Predictions of a model fitted to DFT for materials that may not exist.

B3 Hf18 Mo8 (C2/m) | ML-r2SCAN | shear modulus 66 GPa
P4 Ru3 (Pmn2$_{1}$) | ML-r2SCAN | shear modulus 133 GPa